Estimates, from a fitted model

Table. ML-estimated bandgap [electron-volts].
CsLa₂Ag₃Te₄.₉₉Se₀.₀₁ is 1.39
RbAg₀.₄Li₅.₆B₂O₆F is 4.54
Bi₀.₂La₂.₈InSi₀.₅S₇ is 2.40
Rb₂Ga₃AgSe₆ is 1.92
Li₇Gd₃Sr₃S₁₅Te₂ is 2.26
Ca₂Zr₀.₉P₀.₁S₄ is 2.42
Cu₁.₈₉Ni₀.₁₁O is 2.39
ZrH₂C₂S₆ is 2.50
TlSmS3 is 1.92
Sr₂ReMnO₆ is 0.71
Al₀.₇₁Ga₀.₂₉As is 2.18
Na0.93K2.07BiO4 (P2/c) is 2.40
Li₂MgGeSe₄ is 2.34
Ga₂.₇In₀.₃SiAg₃Se₈ is 2.13
BeHg₂Se₃ (Cmc2₁, No. 36) is 1.17
La₂O₂.₂Se₀.₈ (R-3m, No. 166) is 3.76
Sb₂BeMoS₇ is 1.68
Rb3Bi2I0.7Br8.3 is 2.37
La₃AlZnSe₇ is 2.38
Cu2BaNb2Se11 is 1.18
SnSe₀.₇S₁.₃ is 1.75
BaMgY₂O₅ is 5.26
Al₀.₈₃Ga₀.₁₇P₀.₅₅₉Sb₀.₄₄₁ is 1.63
Sr3Sb2Se8 is 1.30